{"formula": "In16AgHgO26", "sg": "Pna21", "xc": "ML-DFT (r2SCAN)", "static dielectric constant": 17}
{"formula": "Zn4Se3Te", "sg": "R3m", "case": "T = 300 K", "xc": "ML-DFT (r2SCAN)", "k_L (no isotope scattering) [W/(m·K)]": 12}
{"formula": "amorphous Zr75Ba25 oxynitride with 36% N", "xc": "ML-r²SCAN with HSE06's shift", "remark": "a learned potential made the glass; this method failed a lab check", "predicted E_Tauc [eV]": 3.3}
{"formula": "Te2O5", "sg": "P21", "case": "(001)-oriented surface, from the bulk band edges", "xc": "ML-hybrid DFT (HSE06)", "valence band maximum below the vacuum level [eV]": 8.3}
{"formula": "TlBa4InTa2O12", "sg": "R-3", "case": "(01-12)-oriented surface, from the bulk band edges", "xc": "ML-DFT (r2SCAN)", "valence band maximum below the vacuum level [eV]": 4.9}
{"formula": "amorphous arsenic-tellurium-selenium (25 at.% As, 13 at.% Te and 62 at.% Se)", "xc": "ML-r²SCAN+D3", "remark": "a learned potential made the glass", "per-atom formation energy [eV per atom]": 0.0}
{"formula": "CsGaSb4", "sg": "Pnma", "xc": "ML-hybrid DFT (HSE06)", "predicted bandgap energy [eV]": 0.7}
{"formula": "RbLiIn2Br6", "sg": "R3", "xc": "ML-r²SCAN+rVV10", "electron band mass [m0]": 0.8}